Estimates from a network trained on simulations for materials that may not exist.

SrMnCO₅ (space group P1̄), neutral oxygen vacancy, O-rich | ML-r2SCAN | ΔEf: 1.26 eV
HoAg₅Al (space group P4/mmm), neutral silver vacancy, Ag-rich | ML-r2SCAN | ΔEf: 0.81 eV
ZnFeCrO4 (space group Imma), neutral O vacancy, O-rich | ML-r2SCAN | ΔEf: 4.75 eV
Hf₂NiSi₄SbTe (space group Cmmm), neutral silicon vacancy, Si-rich | ML-r2SCAN | ΔEf: 1.43 eV